Machine-learning estimates, not calculations

Cu2ZnGeTe4(001) with an Ag(110) overlayer | ML-predicted r2SCAN+rVV10 (remark: this method failed a lab check: work of separation) | W_sep 1.4 J/m2
Hf(0001) with an Er(10-11) overlayer | ML-predicted r2SCAN+rVV10 | W_sep 2.9 J/m2
P-3m1 CaMg2As2(10-11) on P21/m TiS3(001) | ML-predicted r2SCAN+rVV10 | W_sep 0.5 J/m2
RbCaF3(100) with an ε-GaSe(0001) overlayer | ML-predicted r2SCAN+rVV10 | W_sep 0.3 J/m2
Ca3Ti2O7(110) with a Ru(10-11) overlayer | ML-predicted r2SCAN+rVV10 (remark: this method failed a lab check: work of separation) | W_sep 1.4 J/m2
I-42d CdSnP2(101) on Pm-3m BaSnO3(110) | ML-predicted r2SCAN+rVV10 | W_sep 1.2 J/m2
MoN(10-10) with a HfSi2(010) overlayer | ML-predicted r2SCAN+rVV10 | W_sep 3.4 J/m2
P63/mmc CuS(0001) on P-3m1 Ag2BaS2(0001) | ML-predicted r2SCAN+rVV10 (remark: this method failed a lab check: work of separation) | W_sep 0.9 J/m2
Fm-3m Co2FeSi(100) on Pnma CaTiO3(010) | ML-predicted r2SCAN+rVV10 (remark: this method failed a lab check: work of separation) | W_sep 2.7 J/m2
tetragonal BaTiO3(110) with a SrRuO3(100) overlayer | ML-predicted r2SCAN+rVV10 (remark: this method failed a lab check: work of separation) | W_sep 3.2 J/m2
Pm-3m SrMg(100) on Cmcm YSi(010) | ML-predicted r2SCAN+rVV10 | W_sep 1.5 J/m2
Pnma TiSi(110) on Cmcm HfGe2(010) | ML-predicted r2SCAN+rVV10 | W_sep 2.5 J/m2
Ag2GeO3(011) with an AgI(110) overlayer | ML-predicted r2SCAN+rVV10 | W_sep 0.9 J/m2
P63/mmc NiSb(10-11) on Pmmm KAuO2(010) | ML-predicted r2SCAN+rVV10 (remark: this method failed a lab check: work of separation) | W_sep 0.6 J/m2
SrCaSi(001) with a WS2(0001) overlayer | ML-predicted r2SCAN+rVV10 | W_sep 0.7 J/m2
Fm-3m Rh2P(111) on C2/m NbSb2(001) | ML-predicted r2SCAN+rVV10 | W_sep 3.1 J/m2
trigonal La2O3(0001) with a Mo3Ga(110) overlayer | ML-predicted r2SCAN+rVV10 (remark: this method failed a lab check: work of separation) | W_sep 1.9 J/m2
Ag3AsS4(010) with a Hf5Ge3(0001) overlayer | ML-predicted r2SCAN+rVV10 (remark: this method failed a lab check: work of separation) | W_sep 3.7 J/m2
NbAs2(20-1) with a TaGe2(10-10) overlayer | ML-predicted r2SCAN+rVV10 | W_sep 2.3 J/m2
LaBO3(101) with a Ti9Se2(100) overlayer | ML-predicted r2SCAN+rVV10 (remark: this method failed a lab check: work of separation) | W_sep 1.3 J/m2
CuAu3(111) with a PaAs(100) overlayer | ML-predicted r2SCAN+rVV10 | W_sep 2 J/m2
K2S3(010) with a Ru(0001) overlayer | ML-predicted r2SCAN+rVV10 (remark: this method failed a lab check: work of separation) | W_sep 2.7 J/m2
Li(110)/TiC(001) interface | ML-predicted r2SCAN+rVV10 (remark: this method has passed no lab check, and failed one on pairs that react) | W_sep 1.8 J/m2
AgAlS2(110) with a Hf2Ge(101) overlayer | ML-predicted r2SCAN+rVV10 (remark: this method failed a lab check: work of separation) | W_sep 1.8 J/m2